Machine-learning estimates, not calculations

1. orthorhombic CoAsS (100) covered by cubic Ge (100): estimated r²SCAN+rVV10 separation work 1.73 J/m2
2. B1 CdO (100) covered by orthorhombic BaI2 (100): estimated r²SCAN+rVV10 separation work 0.28 J/m2
3. rhombohedral LaAlO3 (11-20) covered by hexagonal Mg (0001): estimated r²SCAN+rVV10 (remark: this method failed a lab check: work of separation) separation work 0.93 J/m2
4. trigonal SiO2 (01-11) covered by hexagonal Cr2AlC (0001): estimated r²SCAN+rVV10 (remark: this method failed a lab check: work of separation) separation work 2.37 J/m2